Surrogate-model predictions

When CuS(0001) grown on MnGa(001) is calculated with ML-predicted r2SCAN+rVV10, the interfacial work of separation is 3.28 J/m^2.

When Pbca PdSe2(001) on Pn-3m Cu2O(110) is calculated with ML-predicted r2SCAN+rVV10, the interfacial work of separation is 1.04 J/m^2.

When FeAs2(010) grown on K2PtCl4(001) is calculated with ML-predicted r2SCAN+rVV10, the interfacial work of separation is 0.15 J/m^2.

We ran ML-predicted r2SCAN+rVV10 on YbHg(111) grown on PrB6(111) and found that its interfacial work of separation is 1.6 J/m^2.

When Er2O2Se(01-11) grown on GdNbO4(010) is calculated with ML-predicted r2SCAN+rVV10, the interfacial work of separation is 0.88 J/m^2.

When BaZnF4(110) grown on LaGaO3(100) is calculated with ML-predicted r2SCAN+rVV10, the interfacial work of separation is 1.46 J/m^2.

When Mg(0001) grown on NbTe2(20-1) is calculated with ML-predicted r2SCAN+rVV10, the interfacial work of separation is 0.79 J/m^2.

We ran ML-predicted r2SCAN+rVV10 on YCu5(0001) grown on CaCd2P2(0001) (remark: this method failed a lab check: work of separation) and found that its interfacial work of separation is 1.62 J/m^2.